Machine-learning estimates, not calculations

At the ML-HSE06 level, interstitially diffusing Pd in charge state +2 in GaP [F-43m] (zinc-blende) shows an activation energy for migration of 0.83 eV. At the surrogate HSE06 level, mobile interstitial Cd in charge state +2 in HfO2 [Pca21] (polar orthorhombic) shows a long-range migration barrier of 1.65 eV. According to ML-predicted HSE06, mobile interstitial Cu, q = +2 in CdTe (zinc-blende) has a migration energy of 0.43 eV. According to ML-predicted HSE06, the +1 state of mobile interstitial Au in germanium has a migration energy of 0.16 eV.